# A fitted model's guesses for materials that may not exist

ML-r²SCAN run on LuRu on amorphous Al2O3 (remark: a learned potential made the glass) finished: work of adhesion Wad for rigid separation = 3.05 J m⁻²
ML-r²SCAN run on crystalline Pd3Ir gate electrode on a-HfSiO4, with 7 interfacial O atoms per nm² (remark: a learned potential made the glass) finished: work of adhesion Wad for rigid separation = 1.05 J m⁻²
ML-r²SCAN run on crystalline Ir3Cu gate electrode on a-HfO2 (remark: a learned potential made the glass) finished: work of adhesion Wad for rigid separation = 1.37 J m⁻²
ML-r²SCAN run on Au3Be gate electrode on a-HfSiO4 (remark: a learned potential made the glass) finished: work of adhesion Wad for rigid separation = 0.99 J m⁻²